Machine-learning estimates, not calculations

{"compound": "α-Al2O3", "system": "single Ge atom replacing Al with an extra Cr atom between lattice sites as its nearest neighbour", "method": "ML-HSE06", "remark": "shallow levels aren't counted", "transition level below conduction band (0/-1) [eV]": 2.29}
{"compound": "polar orthorhombic HfO2", "system": "C_Hf-Nb_Hf complex", "method": "ML-HSE06", "remark": "shallow levels aren't counted", "+1/0 thermodynamic level below the CBM [eV]": 2.06}
{"compound": "alpha-SnO", "system": "C_O-Na_i pair", "method": "ML-predicted HSE06", "remark": "shallow levels aren't counted", "+5/+1 transition level relative to the CBM (downward) [eV]": 0.61}
{"compound": "HfZrO4", "space_group": "Pc", "system": "complex of Te at an O site and W at a Hf site, an ordered alloy", "method": "ML-HSE06", "remark": "shallow levels aren't counted", "CBM-referenced depth of ε(+1/0) [eV]": 2.11}
{"compound": "hexagonal BN", "system": "complex of I on the N site and a vacant B site", "method": "surrogate HSE06", "remark": "shallow levels aren't counted", "CBM-referenced depth of ε(+1/-1) [eV]": 2.48}
{"compound": "orthorhombic Si2N2O", "system": "complex of Be substituting for Si and O on the Si site", "method": "ML-estimated HSE06", "remark": "shallow levels aren't counted", "charge transition level (+1/0) below the conduction band minimum [eV]": 6.16}
{"compound": "m-ZrO2", "system": "first-neighbour pair formed by Fe at a site normally held by Zr and I on the O sublattice", "method": "ML-HSE06", "remark": "shallow levels aren't counted", "distance of the +3/+2 level below the conduction band [eV]": 4.66}
{"compound": "diamond", "system": "substitutional La on the C site directly beside the C_i defect", "method": "surrogate HSE06", "remark": "shallow levels aren't counted", "+2/+1 transition level relative to the CBM (downward) [eV]": 4.46}
{"compound": "zircon, ZrSiO4", "system": "extra, interstitial Ni atom beside Mo replacing a Si atom", "method": "estimated HSE06", "remark": "shallow levels aren't counted", "transition level below conduction band (-1/-2) [eV]": 0.5}
{"compound": "2H-WS2", "space_group": "P63/mmc", "system": "1NN complex of a vacancy left by a missing S atom with the Re_W substitutional defect", "method": "ML-estimated HSE06", "remark": "shallow levels aren't counted", "+1/0 transition level relative to the CBM (downward) [eV]": 1.29}
{"compound": "MgO", "space_group": "Fm-3m", "system": "I on O's site next to interstitial N", "method": "ML-estimated HSE06", "remark": "shallow levels aren't counted", "transition level below conduction band (+4/+3) [eV]": 6.22}
{"compound": "diamond cubic Si", "space_group": "Fd-3m", "system": "Pd_Si-Sb_Si complex", "method": "ML-predicted HSE06", "remark": "shallow levels aren't counted", "0/-1 thermodynamic level below the CBM [eV]": 0.13}